Learned estimates of DFT results for materials that may not exist (not first-principles results).

We ran ML-r2SCAN+rVV10 with HSE06 band edges on P42/mnm TiO2(110) on R-3m KNdTe2(10-14) (remark: 4f levels left out) and found that its VBO (TiO2 − KNdTe2) is -2.9 eV.

When orthorhombic PbZrO3(001)/tetragonal Zn3P2(001) is calculated with ML-r2SCAN+rVV10 with HSE06 band edges, the VBO (PbZrO3 − Zn3P2) is -2.7 eV.

We ran ML-r2SCAN+rVV10 with HSE06 band edges on P4/mmm TlAlF4(001) on Pm-3m BaZrO3(100) and found that its VBO (TlAlF4 − BaZrO3) is -1.0 eV.

We ran ML-r2SCAN+rVV10 with HSE06 band edges on orthorhombic GeSe(100)/monoclinic MgV2O6(001) and found that its VBO (GeSe − MgV2O6) is 2.8 eV.

We ran ML-r2SCAN+rVV10 with HSE06 band edges on R-3c Al2O3(01-12) on I4/mmm Bi2O2Te(103) and found that its VBO (Al2O3 − Bi2O2Te) is -3.2 eV.

When cubic BaTe(100)/tetragonal CuGaSe2(110) is calculated with ML-r2SCAN+rVV10 with HSE06 band edges, the VBO (BaTe − CuGaSe2) is -0.2 eV.

When P63/mmc WSe2(0001) on P-4m2 InGaP2(112) [zincblende (110)] is calculated with ML-r2SCAN+rVV10 with HSE06 band edges, the VBO (WSe2 − InGaP2) is 0.3 eV.

When rhombohedral BaGeF6(01-12)/cubic InAs(111)A, fit 3 is calculated with ML-r2SCAN+rVV10 with HSE06 band edges, the VBO (BaGeF6 − InAs) is -6.3 eV.

We ran ML-r2SCAN+rVV10 with HSE06 band edges on cubic MgS(100)/hexagonal MoS2(0001) and found that its VBO (MgS − MoS2) is -0.3 eV.

When F-43m CuI(111)A on Pnma GeS(100) is calculated with ML-r2SCAN+rVV10 with HSE06 band edges, the VBO (CuI − GeS) is 0.4 eV.

When P3121 BeF2(10-11) on Fd-3m Sn(110) is calculated with ML-r2SCAN+rVV10 with HSE06 band edges, the VBO (BeF2 − Sn) is -7.2 eV.

We ran ML-r2SCAN+rVV10 with HSE06 band edges on tetragonal Sr4P2O(001)/cubic CdTe(100) and found that its VBO (Sr4P2O − CdTe) is 0.1 eV.

We ran ML-r2SCAN+rVV10 with HSE06 band edges on cubic ZnSe(110)/antifluorite K2Te(111), fit 2 and found that its VBO (ZnSe − K2Te) is -1.5 eV.

When cubic K2O(111)/tetragonal Bi2OS2(001) is calculated with ML-r2SCAN+rVV10 with HSE06 band edges, the VBO (K2O − Bi2OS2) is 0.7 eV.

When Fm-3m NaF(100) on Cmcm AgCuS(010) is calculated with ML-r2SCAN+rVV10 with HSE06 band edges, the VBO (NaF − AgCuS) is -2.6 eV.

When tetragonal ZrO2(100)/rhombohedral RbTmO2(10-11) is calculated with ML-r2SCAN+rVV10 with HSE06 band edges (remark: 4f levels left out), the VBO (ZrO2 − RbTmO2) is 0.1 eV.

We ran ML-r2SCAN+rVV10 with HSE06 band edges on orthorhombic SrV2O6(100)/trigonal Si3N4(10-10) and found that its VBO (SrV2O6 − Si3N4) is -2.6 eV.

We ran ML-r2SCAN+rVV10 with HSE06 band edges on chalcopyrite MgGeAs2(001)/M'-GdTaO4(010) (remark: 4f levels left out) and found that its VBO (MgGeAs2 − GdTaO4) is 4.0 eV.

We ran ML-r2SCAN+rVV10 with HSE06 band edges on fluorite CaF2(110)/cubic PbSe(100) and found that its VBO (CaF2 − PbSe) is -5.2 eV.

We ran ML-r2SCAN+rVV10 with HSE06 band edges on scheelite-type ZrGeO4(001)/tetragonal TlInTe2(110) and found that its VBO (ZrGeO4 − TlInTe2) is -4.1 eV.

When Pnma GeSe(001) on R-3m RbSmS2(0001) is calculated with ML-r2SCAN+rVV10 with HSE06 band edges (remark: 4f levels left out), the VBO (GeSe − RbSmS2) is -0.7 eV.

We ran ML-r2SCAN+rVV10 with HSE06 band edges on Pnma BaSi2O5(100) on P42/nmc ZrO2(100) and found that its VBO (BaSi2O5 − ZrO2) is -1.2 eV.

We ran ML-r2SCAN+rVV10 with HSE06 band edges on orthorhombic Ca3GeO(110)/tetragonal AgAlSe2(101) and found that its VBO (Ca3GeO − AgAlSe2) is 2.1 eV.

We ran ML-r2SCAN+rVV10 with HSE06 band edges on P42/nmc ZrO2(100) on F-43m BAs(110) and found that its VBO (ZrO2 − BAs) is -3.8 eV.

We ran ML-r2SCAN+rVV10 with HSE06 band edges on cubic SrSe(100)/rhombohedral Sr3P2O8(01-12) and found that its VBO (SrSe − Sr3P2O8) is 2.9 eV.

When monoclinic SrBi2O4(100)/tetragonal Cu2CdGeSe4(001) is calculated with ML-r2SCAN+rVV10 with HSE06 band edges, the VBO (SrBi2O4 − Cu2CdGeSe4) is -1.4 eV.

When P2/c InTaO4(110) on Cmcm BaPdS2(110) is calculated with ML-r2SCAN+rVV10 with HSE06 band edges, the VBO (InTaO4 − BaPdS2) is -2.8 eV.

When cubic CsCl(110)/cubic ZrOS(100) is calculated with ML-r2SCAN+rVV10 with HSE06 band edges, the VBO (CsCl − ZrOS) is -2.1 eV.

We ran ML-r2SCAN+rVV10 with HSE06 band edges on α-Mg3Sb2(0001)/cubic Tl2PtCl6(111) and found that its VBO (Mg3Sb2 − Tl2PtCl6) is 2.2 eV.

When rhombohedral LaAlO3(01-12)/hexagonal SnSe2(0001) is calculated with ML-r2SCAN+rVV10 with HSE06 band edges, the VBO (LaAlO3 − SnSe2) is -0.3 eV.

We ran ML-r2SCAN+rVV10 with HSE06 band edges on trigonal Nd2O2Se(01-11)/orthorhombic LiC(011) (remark: 4f levels left out) and found that its VBO (Nd2O2Se − LiC) is 1.7 eV.

We ran ML-r2SCAN+rVV10 with HSE06 band edges on cubic PbSe(100)/cubic RbCaF3(100) and found that its VBO (PbSe − RbCaF3) is 4.8 eV.